## film of ZrGe2 on CdTe(110)
ML-r2SCAN with HSE06 band edges results
remark: this method failed a lab check
Ec − EF at the interface: 0.13 eV

## amorphous Ta72P17B6Al5 oxide
ML-r²SCAN results
remark: a learned potential made the glass
static dielectric constant: 13.6

## InO5Rh (C2/c), at a temperature of 300 K
ML-r2SCAN+U results
kL (no isotope scattering): 6.7 W/m-K

## β-Al0.5In0.5GaO3–β-AlIn0.25Ga0.75O3 heterointerface on a (001) β-In0.5Ga1.5O3 substrate
an ML model of a dielectric-dependent hybrid + spin-orbit coupling results
remark: this method failed a lab check
barrier height for electrons going from β-Al0.5In0.5GaO3 to β-AlIn0.25Ga0.75O3: 0.42 eV

## Rb2Se2S (Cmc21)
ML-r2SCAN+rVV10 results
remark: without LO-TO splitting
ω_max(Γ): 387 cm^-1

## MgO2Sr (Pnma)
ML-r²SCAN results
ε(0): 11.5

## Ge4Rh2Sr3 (C2/m)
ML-r²SCAN results
estimated E_gap: 0.00 eV

## film of NiB on Si(110)
ML-r2SCAN with HSE06 band edges results
remark: this method failed a lab check
Ec − EF at the interface: 0.55 eV

## Ru3Rh on amorphous Al2O3
ML-r²SCAN results
remark: a learned potential made the glass
unrelaxed interfacial separation energy per unit area: 1.54 J/m2

## lanthanum iodide(11-26) surface (R-3), from the bulk band edges
ML-HSE results
VBM depth below vacuum: 7.13 eV

## Ca3PRbS5Se (C2/c), P_Ca
ML-HSE results
remark: further charges may be stable
transition level ε(+/0) measured from the VBM: 1.50 eV

## KNbO3–La0.5Bi0.5Al0.25Sc0.75O3 heterointerface on a (001) Ba0.5Sr0.5TiO3 substrate
an ML model of a dielectric-dependent hybrid + spin-orbit coupling results
remark: this method failed a lab check
barrier height for holes going from KNbO3 to La0.5Bi0.5Al0.25Sc0.75O3: -0.85 eV

## SiO2 with an Al3Cu metal gate
ML-r²SCAN results
remark: a learned potential made the glass; this method failed a lab check
metal gate effective work function: 3.92 eV

## AlF5Ni (C2/c)
ML-r2SCAN+U results
shear modulus μ: 53 GPa

## InIr3(131) surface (C2/m)
ML-r²SCAN results
*NH3 adsorption energy ΔE from r2SCAN: -1.02 eV

## HgSe (P3221), Hg migration by the vacancy mechanism, charge: 2, path: the easiest
ML-r2SCAN+rVV10 on a learned potential's paths results
migration barrier Em: 0.58 eV